Rough figures, taken from calculations and perturbed at random

[approximate r2SCAN] Si, 0 state of B_Si with a neighbouring V_Si, diamond-cubic, unpaired electrons: 1: hopping barrier for long-range diffusion (in all three dimensions) = 2.5 eV
[approximate r2SCAN] GaN, Zn_Ga-V_Ga pair with charge -4, wurtzite (remark: The guest and the vacancy have formal charges of one sign, so they may repel, and be kept together only by the definition): migration energy (within the (0 0 1) plane) = 2.66 eV
[approximate HSE06] 4H-SiC (P63mc), N on C's site next to interstitial F: defect-pair binding energy for N_C(+1) + F_i(+1) → N_C–F_i(+2) = -0.28 eV
[approximate HSE06] monoclinic HfO2 (P21/c), Lu on Hf's site: transition level above valence band (0/-1) = -0.15 eV
[approximate HSE06] α-quartz SiO2, C on O's site next to C on Si's site: charge-neutral pair binding energy = 2.62 eV
[approximate HSE06] monoclinic ZrO2, substitutional Cl on the O sublattice next to a N atom occupying an O site: (0/-1) level measured from the valence band maximum = 5.11 eV